At the ML-r²SCAN and r²SCAN+rVV10 level, rhombohedral As3 H8 O8 P1 Sr2 [R3m, No. 160] shows an electronic polarisability of 27 Å³ per formula unit.